Estimates for ideal, clean interfaces

Task: estimate the surrogate r2SCAN+rVV10 result for Ag(001) on top of monazite-structured LaPO₄(010) (remark: this method failed a lab check: a work of adhesion's change between two substrates).
Answer: work of separation 0.51 J/m²

Q: What does surrogate r2SCAN+rVV10 give for the Pnma PdSi(111)/P6₃/mmc Ti₂GaC(0001) interface?
A: The work of separation is 4.49 J/m².

Q: What does surrogate r2SCAN+rVV10 give for the I4̄2d AgInS₂(110)/Fm3̄m Rb₂O(110) interface?
A: The work of separation is 1.16 J/m².

Task: estimate the surrogate r2SCAN+rVV10 result for the Im3̄m Li(111)/P3̄m1 CaMg₂Bi₂(0001) interface (remark: this method failed a lab check: work of separation).
Answer: work of separation 1.24 J/m²

Task: estimate the surrogate r2SCAN+rVV10 result for the P4/mmm MnIr(101)/Pm3̄m TiIr₃(111) interface.
Answer: work of separation 5.49 J/m²

Q: What does surrogate r2SCAN+rVV10 give for Pd(001) on top of Al-terminated 211 MAX-structured Nb₂AlC(0001) (remark: this method has passed no lab check, and failed one on pairs that react)?
A: The work of separation is 5.24 J/m².

Q: What does surrogate r2SCAN+rVV10 give for Pm-3m NdHg(100) on Pm-3m TbHg(110)?
A: The work of separation is 2.3 J/m².

Task: estimate the surrogate r2SCAN+rVV10 result for Im-3m Li(110) on Cmcm Pd3S(001).
Answer: work of separation 3 J/m²